# Approximate values from a learned model (not simulated directly)

[ML-r2SCAN+rVV10] ScBiTe3 (scandium bismuth telluride) (R3m), neutral missing Bi atom, Bi-rich growth conditions: formation energy = 1.7 eV
[ML-RPBE] CdSiSb2(1 0 0) surface (I-42d): adsorption energy of O by RPBE = -0.8 eV
[ML-r2SCAN+rVV10] C3H9VN6O4 (P-1): mean electron effective mass = 15 m_e
[an ML model of a dielectric-dependent hybrid + SOC] potassium tantalate/Ba0.5Sr0.5Ti0.25Ge0.75O3 (substrate: BaSnO3(001)) (remark: this method failed a lab check): electron barrier from the first layer into the second = -0.3 eV
[an ML model of a learned potential] amorphous Si26Sb20S35Te19: density = 3.3 g/cm³
[ML-r2SCAN] CaCoOsSi2 (calcium cobalt osmium silicide) (I-4m2), (1 0 0) face: surface energy = 1.8 J/m2
[ML-r2SCAN] Mn2Fe2InSb2 (manganese iron indium antimonide) (I4/m): bulk modulus = 68 GPa
[ML-r2SCAN] MgTi4C2N3(01-11) surface (P3m1): work function = 3.6 eV